| Compound | Symmetry | System | Functional | Result |
|---|---|---|---|---|
| iron cobalt silicide (FeCo3Si8) | Pm-3m | (1 1 0) slab | an ML model of the study of adsorption in HSE06 (starting from r2SCAN's structures) | adsorption energy E_ads of F at the HSE06 level -0.93 eV |
| strontium platinum antimonide (SrPtSb3) | I4mm | (1 0 3) slab | ML-DFT-r2SCAN | adsorption energy of CO calculated with the r²SCAN functional -0.98 eV |
| CsCoH3 | Pm-3m | (100) surface | ML-DFT-r2SCAN | energy of hydrogen adsorption with the regularized-restored SCAN (r²SCAN) functional -0.17 eV |
| (1 0 1) Ba6In2Bi10As3Pd13 surface | Pm | - | an ML model of the study of adsorption in HSE06+D4 (starting from r2SCAN+rVV10's structures) | H adsorption energy (HSE06+D4) -0.20 eV |